Estimates, from a fitted model

For each compound: ML-estimated formation enthalpy [eV/at.]; ML-estimated melting point [K]; ML-estimated compression modulus [GPa]
TiCr2Si is -0.43 1960 174
CeK$_2$O$_{18}$V$_6$ is -2.6 1172 48.9
NaH$_2$PO$_3$ is -1.8 647 28.4
PSe$_2$ is -0.16 663 15.7
Fe$_2$SeO$_6$ is -1.3 1187 122
NaH2IO is -1.2 579 16.0
Dy$_3$Cd$_2$Se$_3$Br$_7$ is -1.8 1097 26.6
RbGaH$_4$ is -0.23 467 10.1
Sm3O11 is -2.2 1361 97
FeAsF7 is -2.3 556 18.2
Fe$_{0.82}$Cr$_{1.18}$O$_3$ is -2.1 2001 200
SnTe2 is -0.21 842 29.0
HoIO is -3.0 1753 41.4
P$_3$Al$_2$ is -0.58 1513 83
Al8O15 is -3.1 2046 234
trigonal Rb$_3$Bi$_{1.86}$Sb$_{0.14}$Br$_9$ (P$\bar{3}$m1) is -1.3 875 13.4
Ca$_{13}$N$_2$ is -0.37 1009 24.2
Al$_4$Sc is -0.36 1355 84
NaPd2 is -0.19 1303 103
CsAgS is -0.8 939 17.4
K$_2$Cu$_2$Te$_3$ is -0.62 874 28.0
ZrCo$_2$Ge is -0.60 1776 173
Tb$_3$Sm$_5$O$_{12}$ is -3.8 2453 145
Sn7Pt3 is -0.48 1125 111